Estimated by a model fitted to DFT

- rutile (TiO2), S_O substitutional defect paired with one F atom in place of a host O atom at nearest-neighbour distance: ML-estimated HSE06 complex binding energy with E_F at mid-gap 0.11 eV
- argutite (GeO2), La_Ge-C_i complex: estimated HSE06 E_B (neutral) 3.13 eV